Machine-learning estimates, not calculations

film of orthorhombic SiS2(110) on cubic ZnS(110) / ML-r2SCAN+rVV10 / work of separation: 0.2 J/m^2
film of tetragonal BaMoO4(001) on orthorhombic PdS2(001) / ML-r2SCAN+rVV10 / work of separation: 0.5 J/m^2
film of body-centered cubic Ta(110) on orthorhombic V6Si5(110) / ML-r2SCAN+rVV10 / work of separation: 4.5 J/m^2
film of orthorhombic Pd3Te2(010) on face-centered cubic Au(100) / ML-r2SCAN+rVV10 / work of separation: 2 J/m^2
film of tetragonal TiAl(110) on tetragonal InGaP2(100) [zincblende (110)] / ML-r2SCAN+rVV10 (remark: this method failed a lab check: work of separation) / work of separation: 2.1 J/m^2
film of hexagonal WC(10-11) on orthorhombic Ti6Ge5(010) / ML-r2SCAN+rVV10 / work of separation: 3.8 J/m^2
film of D019 Ti3Al(0001) on orthorhombic YSi(010) / ML-r2SCAN+rVV10 / work of separation: 2.3 J/m^2
film of tetragonal Mo2N(100) on 413 MAX phase AlTi4N3(0001) / ML-r2SCAN+rVV10 / work of separation: 4.7 J/m^2
La(111) in contact with diamond-type C(001) / ML-r2SCAN+rVV10 (remark: this method failed its lab check) / work of separation: 3.2 J/m^2
film of scheelite-type CaZnF4(112) on cubic GaP(111)B / ML-r2SCAN+rVV10 / work of separation: 0.8 J/m^2
film of cubic Co2MnGa(100) on face-centered cubic Al(111) / ML-r2SCAN+rVV10 / work of separation: 4.2 J/m^2
film of cubic CoSi2(110) on monoclinic LaTaO4(001) / ML-r2SCAN+rVV10 (remark: this method failed a lab check: work of separation) / work of separation: 0.9 J/m^2
Zn(0001) in contact with Ta-terminated Ta2B(001) / ML-r2SCAN+rVV10 (remark: this method has passed no lab check, and failed one on pairs that react) / work of separation: 3.1 J/m^2
film of rhombohedral Ni3Se2(01-12) on hexagonal LaGa2(10-11) / ML-r2SCAN+rVV10 / work of separation: 1.4 J/m^2
film of cubic ThN(111) on cubic YB12(111) / ML-r2SCAN+rVV10 / work of separation: 4.9 J/m^2
Pm-3n Mo3Si(110) on P-43m Cu3NbS4(110) / ML-r2SCAN+rVV10 (remark: this method failed a lab check: work of separation) / work of separation: 2.7 J/m^2